We used a machine-learned model to estimate what the named method would give for every value below; these are not calculations or measurements. Some random noise has been added.

The short answer is that the ML-r2SCAN+rVV10 work of separation (relaxed, with the impurity staying on whichever surface gives the lower energy) for Ag(111)/LaAlO3(10-14) (rhombohedral perovskite structure) with 4.9e14 atoms/cm² of Cr between film and substrate (remark: this method failed a lab check: a work of adhesion's change between two substrates) is 1.0 J/m2.
With exchange and correlation described by ML-HSE06, the defect binding energy (pair and separate parts all uncharged, positive means bound) for the nearest-neighbour pair of Bi substituting for O and the Ni interstitial in α-Al2O3 is 5.09 eV.
Based on ML-r2SCAN, the relaxed work of separation (cost per unit area of detaching the film, with the impurity on the more favourable face) for an overlayer of Ta(110) on molybdenum disilicide-type WSi2(101) with 4.3e14 Cl atoms per square centimetre at the buried interface (remark: not checked against measurements) is estimated at about 1.1 J/m².
We report the ML-HSE06 complex binding energy (sum of the two neutral formation energies minus that of the neutral pair) for bulk 2H-MoS2 with P at a site normally held by S sitting right next to Te at a site normally held by S as 0.34 eV.
Modelling TiAl(101) on TaN-ended Ta2N(11-21) (ε-Fe2N structure) with Al impurities at 8.8e14 cm⁻² where the two meet (remark: this method has passed no lab check, and failed one on pairs that react) with ML-r2SCAN+rVV10, one finds that the work of separation is 3.15 J/m2.
In the case of interstitial Mo at the Ni3Ge (Cu3Au type)/Si(110) interface (remark: an idealized interface), the best-site segregation energy (interface minus semiconductor interior) from ML-r2SCAN is -2.7 eV.
Checked the ML-r2SCAN bulk-to-interface transfer energy (dopant energy at the best interface site minus that in the semiconductor) for the C49-TiSi2 (C49)/Ge(110) heterointerface hosting substitutional Si on the Ge site (remark: an idealized interface) and got -0.1 eV.
With the ML-HSE06 functional, the defect-pair binding energy (all species neutral, positive for attraction) for Cr at a site normally held by Mo paired with the N_S substitutional defect at nearest-neighbour distance in monolayer MoS2 works out to about 0.5 eV.
[ML-HSE06] The defect-defect binding energy for a single O interstitial with an extra Mo atom between lattice sites as its nearest neighbour in germanium (remark: all defects neutral) is about 0.7 eV.
Question: For the H interstitial sitting between the FeB4 film and the SiGe(001) surface (remark: an idealized interface), what is the segregation energy (final minus initial energy as the dopant leaves the semiconductor interior for the best interface site) in ML-r2SCAN? Answer: -1.1 eV.
With ML-r2SCAN, the interface segregation energy for a single S atom replacing Si sitting between the Hf5Ge3 film and the SiGe(001) surface (remark: an idealized interface) is about -3.81 eV.
